Machine-learning estimates, not calculations

formula, space group, case, theory, remark, result
3C-SiC, -, "diffusion of interstitial W, +2 charge state", ML-estimated DFT-HSE06, -, migration barrier 2.12 eV
diamond cubic Si, -, complex of a substitutional Pt atom and a Mn interstitial (Pt_Si–Mn_i), ML-estimated DFT-HSE06, shallow levels aren't counted, (0/+) thermodynamic transition level above the valence band edge 0.67 eV
monoclinic HfO2, "P2_1/c, #14", complex of Sc at the Hf position and a Mn interstitial (Sc_Hf–Mn_i), ML-estimated DFT-HSE06, -, binding energy of the complex for Sc_Hf (q = -1) + Mn_i (q = -1) → (Sc_Hf-Mn_i) (q = -2) (energy released on pairing) 0 eV
C-type Sc2O3, -, complex of N at the O position and a Cr interstitial (N_O–Cr_i), ML-predicted DFT-HSE06, shallow levels aren't counted, (−/0) thermodynamic transition level above the valence band edge 4.64 eV